The following values are all machine-learning estimates of the named functional's results, rather than calculations or measurements. Some random noise has been added.

ML-predicted r2SCAN+rVV10 | an overlayer of Tl(0001) on Al-ended aluminium diboride-type AlB2(0001) with 7.2e14 atoms/cm² of C at the buried interface (remark: this method has passed no lab check, and failed one on pairs that react) | work of separation (relaxed separated slabs minus the joined interface, per unit area, with the impurity on its preferred side) | 1.0 J/m2
ML-predicted r2SCAN | C-ended tungsten carbide-type WC(0001) coated with Os(0001), with Mg at an areal density of 8.0 nm^-2 at the boundary (remark: not checked against measurements) | relaxed adhesion energy (work per area to split the interface, minimized over which surface keeps the impurity) | 2.3 J/m²
For a system consisting of a defect pair in Al2O3 (C2/m) with the Zr interstitial next to S occupying one O site, the ML-predicted HSE06 binding energy (cost of moving the two defects far apart, all species neutral) is -1.2 eV.
Next is the interface between RuAl(110) and VC(001) (rock salt structure) containing Mg impurities at 1.3e15 cm⁻² (remark: this method has passed no lab check, and failed one on pairs that react), where ML-predicted r2SCAN+rVV10 puts the relaxed film-substrate work of separation at 2.7 J/m².
In the case of V-ended 211 MAX-type V2AlC(0001) covered first with 3.2 atoms/nm² of Cl and then with Pb(111) (remark: not checked against measurements), the film-substrate work of separation (including relaxation, with the impurity remaining on the surface where it is more stable) from ML-predicted r2SCAN is 1.1 J/m².
Note that the ML-predicted r2SCAN+rVV10 relaxed adhesion energy (work per area to split the interface, minimized over which surface keeps the impurity) for the Ag(001)/Sc2O3(110) (bixbyite structure) interface after the addition of O at 8.1 atoms per nm² (remark: this method failed a lab check: a work of adhesion's change between two substrates) is 1.0 J/m².
As for a film of Ru(0001) on Zr-ended orthorhombic perovskite-type CaZrO3(010) with 7.3 atoms of S per square nanometre at the interface (remark: this method failed a lab check: a work of adhesion's change between two substrates), the work of separation with ML-predicted r2SCAN+rVV10 comes out at 0.83 J/m2.
Our ML-predicted r2SCAN estimate of the dopant segregation energy (positive if the dopant prefers the semiconductor interior to every interface site) for W at an interstitial site at the boundary between Si(110) and a film of V (remark: an idealized interface) is -3.2 eV.
For the nearest-neighbour configuration of a single Mo atom replacing Sn and substitutional N on the O site in litharge-type SnO, we find the ML-predicted HSE06 pair binding strength (energy by which the neutral pair lies below its separate neutral constituents) to be 1.1 eV.
We consider La on the Al sublattice next to Si at a site normally held by As in AlAs (F-43m), for which the ML-predicted HSE06 association energy (energy released on pairing, with all species neutral) is 0.08 eV.
When a single Zn interstitial directly beside a single Ni atom replacing Ti in tetragonal SrTiO3 is treated with ML-predicted HSE06, the binding energy (energy released when two neutral defects form a neutral pair) is about 4.3 eV.
For interstitial Pt at the interface between ZrC and Si(110) (remark: an idealized interface), ML-predicted r2SCAN gives the segregation energy as -3.38 eV.
In ML-predicted r2SCAN+rVV10, the impurity-modified work of separation associated with the Nb(110)-on-HfN(110) (rock salt structure) interface carrying Cl at 2.3 atoms per nm² (remark: this method has passed no lab check, and failed one on pairs that react) is 2.2 J/m2.
The ML-predicted r2SCAN functional places the dopant segregation energy (best interface site relative to the semiconductor interior, negative if the interface is preferred) for the Mn_i defect placed at the YGe (CrB type)-on-Si(110) interface (remark: an idealized interface) at about -2.6 eV.
The ML-predicted r2SCAN value of the dopant segregation energy (best interface site relative to the semiconductor interior, negative if the interface is preferred) for interstitial Ti at the interface of Si(111) with an overlayer of TaN (rock salt) (remark: an idealized interface) is -1.8 eV.
As for the first-neighbour pair formed by an extra Pt atom between lattice sites and F occupying one Te site in zinc-blende ZnTe, the pair dissociation energy (energy needed to split the neutral pair into isolated neutral defects) with ML-predicted HSE06 comes out at 0.8 eV.
With exchange and correlation described by ML-predicted HSE06, the defect-pair binding energy (all species neutral, positive for attraction) for interstitial W in the first coordination shell of Ta occupying one Si site in SiGe (F-43m) is 1.3 eV.
Note that the ML-predicted HSE06 binding energy for Al at an interstitial site with the Ca-on-Si substitution as its nearest neighbour in Si (remark: all defects neutral) is 3.0 eV.
